Surrogate-model predictions

We ran ML-estimated HSE06 on the B_Be-Si_Be pair in bromellite (BeO) and found that its binding energy (positive if they attract) (Fermi level at the valence band's top) is -1.36 eV.

We ran estimated HSE06 on a tin atom occupying a carbon site beside substitutional chlorine on the carbon sublattice in 4H-SiC and found that its defect-pair binding energy for Cl_C(+2) + Sn_C(0) → Cl_C–Sn_C(+2) is 0.14 eV.

When F on Sb's site next to interstitial H in zinc-blende GaSb is calculated with ML-HSE06, the energy gain upon F_Sb(0) + H_i(+1) → F_Sb–H_i(+1) is 1.61 eV.

We ran surrogate HSE06 on a nearest-neighbor pair of Cl on the Te site and C at a Te site in zinc-blende CdTe and found that its binding energy (positive if they attract) (Fermi level at the conduction band's bottom) is 0.59 eV.